Estimates from a network trained on simulations

We ran ML-DFT (r2SCAN) on Y4Rh7Ga6 (No. 229) and found that its resistivity at 300 K is 51 μΩ cm.
We ran ML-r2SCAN+D3 on glassy Ga41Se39Si8Te12 (remark: a learned potential made the glass) and found that its formation energy is -0.47 eV/atom.
We ran ML-r2SCAN+rVV10 with HSE06 band edges on Ni(111) on top of BN(110) (zinc blende type) and found that its electron barrier is 3.10 eV.
We ran an ML model of the study of a defect (r2SCAN+rVV10, against HSE06's band edges, with one trapped carrier's self-interaction removed) on S_P in InGa2P3 (No. 36) (remark: further charges may be stable) and found that its defect's formation energy in mid-gap, under the growth that favours it is 0.45 eV.